Learned estimates of DFT results for real and hypothetical materials:

When a (112)-oriented surface of zirconium palladium antimonide (Zr<sub>2</sub>PdSb<sub>3</sub>) (space group P-4m2) is calculated with ML-DFT (r2SCAN), the E<sub>ads</sub> of NH<sub>3</sub> (r2SCAN) is -1.29 eV.
When amorphous Sb37Se29Te34 is calculated with ML-DFT (r2SCAN) (remark: a learned potential made the glass), the static relative permittivity is 39.8.